Sr6Sc2Mn2SnGe3Au6 (C2) | ML-r2SCAN | estimated band gap 0.0 eV
TaBiC2 (R-3m, #166) | ML-r2SCAN+rVV10 | bulk modulus B 156 GPa
Pd2Rh3Nb (R3m, #160), (02-21) slab | ML-RPBE | RPBE ΔE_ads(*H) -0.6 eV
Sr3Al2O6 (tristrontium aluminate) (I4/mmm, #139), (0 0 1) slab, from the bulk band edges | ML-HSE06 | ionization energy 4.5 eV